Estimates, from a fitted model

# ML-estimated highest phonon frequency [cm-1]; ML-estimated average volume per atom [Å³]; ML-estimated melting point [kelvin]
BaV0.25Ti0.75S3 = 426 23.0 1408
ZnLa2O4 = 608 15.03 1902
Y3HoSc4O12 = 688 12.35 2329
Na3LuMn2Ge4O14 = 873 12.42 1381
ZrSiTe4 (space group No. 36) = 388 29.6 1222
Ba2CoTe3 = 194 34.7 1390
rubidium hexafluorostannate = 563 16.94 981
GePt3S4 = 436 18.11 1336
AuIrTe4 = 182 25.5 1219
La2MgSn0.97Ge0.03O6 = 683 12.83 2220
Tl2Ge4O9 = 922 13.90 1246
Cs2Zn3 = 175 35.7 535
Hg7.5As3.97P0.03Cl6 = 308 25.7 589
Er2Pb2O7 = 679 13.42 1837
LaMnSb = 200 25.9 1642
K2La2MgIrF14 = 635 14.40 1019